Estimated by a model fitted to DFT

monoclinic HfO2, nearest-neighbor pair of a Cu_i interstitial and a Ti_Hf substitution by ML-HSE06 -> binding energy for Ti_Hf(-2) + Cu_i(-1) → Ti_Hf–Cu_i(-3) -0.08 eV
tungstenite (WS2) (space group P63/mmc), La_W-F_i pair by ML-estimated HSE06 -> pair binding energy (La_W(-2) + F_i(-1) → La_W–F_i(-3)) -0.29 eV
CuAu-I ordered InGaAs2 (space group P-4m2), nearest-neighbor pair of a Nb atom occupying an In site and Mg at an In site, an ordered alloy by estimated HSE06 -> complex binding energy with E_F at mid-gap 0.49 eV
alpha-quartz SiO2, P at a site normally held by Si paired with one Cu atom in an interstitial position at nearest-neighbour distance by ML-predicted HSE06 -> binding energy (attraction positive) for P_Si(+1) + Cu_i(+2) → P_Si–Cu_i(+3) -2.03 eV
InGaZnO4 (space group P2/m), Zr substituting for Ga beside Sn replacing a Ga atom, an ordered alloy by estimated HSE06 -> binding energy for all-neutral constituents -0.27 eV
fluorite CaF2, complex of La substituting for Ca and a Li_Ca substitution by estimated HSE06 -> binding energy in the neutral charge state 8.26 eV
4H-SiC (space group P63mc), nearest-neighbor pair of a Fe atom occupying a C site and B in place of one Si atom by ML-estimated HSE06 -> binding energy (positive if they attract) (Fermi level at the conduction band's bottom) 0.53 eV
beta-Ga2O3, single C atom replacing Ga next to one Ca atom in place of a host Ga atom by ML-estimated HSE06 -> binding energy (positive if they attract) (C_Ga(+1) + Ca_Ga(+1) → C_Ga–Ca_Ga(+2)) 1.15 eV
rutile GeO2, interstitial Fe atom in the first coordination shell of the Sb_Ge substitutional defect by ML-predicted HSE06 -> binding energy (positive if they attract) (Sb_Ge(+1) + Fe_i(+3) → Sb_Ge–Fe_i(+4)) -1.37 eV
rutile SnO2, Cu at a site normally held by Sn next to the Hf_Sn substitutional defect by ML-estimated HSE06 -> binding energy (positive if they attract) (Cu_Sn(+1) + Hf_Sn(0) → Cu_Sn–Hf_Sn(+1)) 0.48 eV
wurtzite ZnO, 1NN complex of one Cr atom in an interstitial position with the F-on-O substitution by surrogate HSE06 -> pair binding energy at total charge +1 0.1 eV
cubic Sc2O3 (space group Ia-3), Ta on Sc's site next to interstitial C by ML-estimated HSE06 -> binding energy for Ta_Sc(+2) + C_i(0) → Ta_Sc–C_i(+2) 0.57 eV